Rough figures, taken from calculations and perturbed at random.

With exchange and correlation described by approximate HSE06, the conduction-band edge of Si0.5Ge0.5 above that of Si for the interface of Si0.5Ge0.5 on Si(110) (remark: the alloy is an ordered stand-in) is about 0.0 eV.
Using approximate r²SCAN, we find that the upper bound on the 3D migration barrier for In migration by the vacancy mechanism in TiSi2 (Fddd, C54, on Ti's site, paired with a vacancy of Ti) is about 4.5 eV.
In approximate r²SCAN, the Eb (Hf_Y⁺¹ + V_Y⁰ ⇌ (Hf_Y–V_Y)⁺¹, positive means attraction) associated with Hf substituting for Y complexed with an Y monovacancy (HfY–VY) in bixbyite Y2O3 (remark: the host may rearrange around Hf_Y–v_Y(+1)) is 0.05 eV.
The approximate r²SCAN functional places the unrelaxed work of adhesion for Cd3W deposited on amorphous SiO2 (remark: a learned potential made the glass) at about 0.07 J/m².
Method: approximate r²SCAN; property: energy of transfer from bulk Si0.75Ge0.25 to bulk silicon; structure: C in place of Ge or Si at the interface of Si on Si0.75Ge0.25(001) (1.66×10¹⁴ per cm²) (remark: the alloy is an ordered stand-in); value: about -0.12 eV.
The Eb (H_i⁻¹ + H_i⁻¹ ⇌ (H_i–H_i)⁻², positive means attraction) obtained with approximate HSE06 for H in an interstitial position complexed with H in an interstitial position (H_i–H_i) in wurtzite BeO (P63mc) is -0.70 eV.
